Learned estimates of DFT results

Formula & Symmetry & Functional & Hole mass [m_e] \\
\hline
Na2TlMnCl6 & P-1 & ML-r2SCAN+U+rVV10 & 1.74 \\